Machine-learning estimates, not calculations

Task: estimate the ML-estimated HSE06 result for interstitial Be and one N atom in place of a host C atom side by side in 4H-SiC.
Answer: E_B (neutral) 0.42 eV

Task: estimate the estimated r2SCAN result for C_i^+4 in θ-Al2O3.
Answer: activation energy for migration 1.68 eV

Task: estimate the ML-estimated HSE06 result for substitutional Mn on the Hf site and Na at an interstitial site side by side in monoclinic HfO2 (remark: shallow levels aren't counted).
Answer: thermodynamic +1/0 level above the valence band 1.51 eV

Task: estimate the ML-estimated HSE06 result for interstitial Cl next to interstitial O in silicon.
Answer: binding energy for all-neutral constituents 0.65 eV